Estimates from a network trained on simulations for materials that may not exist:

Fe1 Mn2 Mo1 Pd2 Rh2 [Cm] by ML-r2SCAN meta-GGA → interband ε2 (2 eV) 35.3
Nb3Pt on GaP(001) by ML-r2SCAN with HSE06 band edges (remark: this method failed a lab check) → hole barrier 1.18 eV
B1 In1 Se3(11-22) slab [P63/mcm], from the bulk band edges by ML-HSE06 hybrid DFT → electron affinity 4.65 eV
ordered GeTe0.5Se0.5 [Pm], N incorporated on the Se sublattice, in the growth that favours it most by ML-r2SCAN+rVV10 with HSE06 band edges (remark: further charges may be stable) → formation energy with Fermi level at valence band top (charge -1) 1.81 eV
As2 Ni1 O7 Sr1 [P21/c] by ML-r2SCAN+U shifted to the HSE06 gap → Abbe number 45.8
Au1 Cr1 Rh1 V1 [Pmmm] by ML-r2SCAN meta-GGA → interband ε2 (1.5 eV) 31.8
Ca1 O3 Sc1 [R-3], Ca vacancy, in the growth that favours it most by ML-r2SCAN with HSE06 band edges (remark: further charges may be stable) → formation energy with Fermi level at valence band top (charge -1) 4.44 eV
As2 Bi2 Sr1 [R-3m] by ML-r2SCAN+rVV10 → lowest plasma frequency 1.83 eV
ordered SnSe0.5S0.5 [Pmn21] by ML-r2SCAN+rVV10 shifted to the HSE06 gap → refractive index at 589 nm (along c) 4.87
Li1 O6 P1 W1 [C2] by ML-r2SCAN meta-GGA → density 4.99 g/cm³
Ca1 Pr2 Se3 [Immm] by ML-r2SCAN+rVV10 → colour CIELAB (L*) 45.8
Y3In4Si2 [C2/m] by ML-r2SCAN meta-GGA → interband ε2 (1 eV) 31.7
C1 Ga2 [P-31m] by ML-r2SCAN meta-GGA → longitudinal sound speed 5.86 km/s
Ge2 Pd7 Y3 [I4/mmm] by ML-r2SCAN meta-GGA → lowest plasma frequency 2.68 eV
KAlF4 (potassium aluminum tetrafluoride) [P4/mbm] by ML-r2SCAN meta-GGA → hole mass (in the ab plane) 5.7 m_e
Ir1 Ru2 Sr1 Zn4 [R-3m] by ML-r2SCAN meta-GGA → colour CIELAB (L*) 79.6
Ba2 Cs2 F7 Na1 [P-1] by ML-r2SCAN+U shifted to the HSE06 gap → birefringence at 589 nm 0.0059
K1 Se1 Tl1 [P21/m] by ML-r2SCAN+rVV10 → cohesive energy with spin-orbit coupling 2.62 eV/atom
a-WO3-ZrO2 (molar ratio 59:41) by ML-r2SCAN+rVV10 (remark: a learned potential made the glass) → mean bond length 1.969 Å
Rb6V2O7(O2) [P21] by ML-r2SCAN shifted to the HSE06 gap → estimated onset above band gap 0.099 eV
Nd2NiO4 [I4/mmm] by ML-r2SCAN+U → elastic constant (C66) 77.1 GPa
Y2Zn3Fe [P4/mmm] by ML-r2SCAN meta-GGA → states at Fermi level 0.586 per eV per atom
La2 Mg3 N4 [P63/mmc] by ML-r2SCAN meta-GGA → elastic constant (C13) 63 GPa
F6 Fr1 Mg1 Ni1 [Imma] by ML-r2SCAN+U shifted to the HSE06 gap → birefringence at 589 nm 0.113